Rough figures, taken from calculations and perturbed at random.

Applied to As on Ga's site next to O on As's site in zinc-blende GaAs (F-43m), approximate hybrid DFT (HSE06) gives the metastable acceptor level (0/1-) below E_c as -0.31 eV.
Next is a hafnium–oxygen divacancy in tetragonal hafnium orthosilicate (I41/amd), where approximate hybrid DFT (HSE06) puts the metastable acceptor level (0/1-) below E_c at about 5.28 eV.
In the approximate hybrid DFT (HSE06) description of N on As's site next to Si on Ga's site in zinc-blende GaAs (F-43m), the metastable acceptor level (0/1-) below E_c is about -0.08 eV.
With approximate hybrid DFT (HSE06), the metastable double acceptor level (1-/2-) below E_c for O on As's site next to a vacancy of As in zinc-blende GaAs (F-43m) (remark: O_As–v_As(-2) can rearrange into a lower defect; the host may rearrange around O_As–v_As(-2); O_As–v_As can rearrange into a lower defect) is about 0.51 eV.
Estimated metastable double acceptor level (1-/2-) below E_c for a substitutional yttrium impurity at the zirconium site adjacent to a substitutional yttrium impurity at the zirconium site in monoclinic zirconium dioxide (P21/c) (approximate hybrid DFT (HSE06)): about 4.33 eV.
In the case of a substitutional fluorine impurity at the oxygen site adjacent to a scandium vacancy in cubic scandia (Ia-3), the metastable acceptor level (0/1-) below E_c from approximate hybrid DFT (HSE06) is about 4.24 eV.
Modelling a substitutional arsenic impurity at the nitrogen site adjacent to a substitutional beryllium impurity at the gallium site in wurtzite gallium(III) nitride (P63mc) (remark: As_N–Be_Ga(+4) can rearrange into a lower defect; As_N–Be_Ga(+4) has rearranged away from the named sites; As_N–Be_Ga(+4) may not be converged; As_N–Be_Ga can rearrange into a lower defect) with approximate hybrid DFT (HSE06), one finds that the metastable transition level (4+/3+) below E_c is about 2.78 eV.
Result for a substitutional lanthanum impurity at the aluminum site adjacent to an aluminum vacancy in alpha-aluminum oxide (R-3c) (remark: La_Al–v_Al can rearrange into a lower defect), approximate hybrid DFT (HSE06) level, metastable double acceptor level (1-/2-) below E_c: 5.45 eV.
